Surrogate-model predictions

We ran ML-r2SCAN+rVV10 on Fm-3m YH2(111) on P21/c NdCuS2(001) (remark: this method failed a lab check: work of separation) and found that its work of separation is 1.12 J m⁻².

When a cubic Au(110)/hexagonal SrAg5(0001) junction is calculated with ML-r2SCAN+rVV10, the work of separation is 2.37 J m⁻².

When a tetragonal V5Si3(100)/orthorhombic PtO2(010) junction is calculated with ML-r2SCAN+rVV10 (remark: this method failed a lab check: work of separation), the work of separation is 4.94 J m⁻².

We ran ML-r2SCAN+rVV10 on a cubic YAg(111)/cubic GaSb(111)A junction (remark: this method failed a lab check: work of separation) and found that its work of separation is 2.2 J m⁻².

We ran ML-r2SCAN+rVV10 on Pd(001)/rock salt-structured HfN(110) (remark: this method has passed no lab check, and failed one on pairs that react) and found that its work of separation is 4.66 J m⁻².

When a cubic YSe(100)/tetragonal Mo2B(101) junction is calculated with ML-r2SCAN+rVV10, the work of separation is 2.02 J m⁻².

We ran ML-r2SCAN+rVV10 on Pnnm Pd2B(110) on Fm-3m Rb2O(110) (remark: this method failed a lab check: work of separation) and found that its work of separation is 1.33 J m⁻².

We ran ML-r2SCAN+rVV10 on a hexagonal PtSb(10-10)/monoclinic Sr2Ru3O10(100) junction and found that its work of separation is 1.05 J m⁻².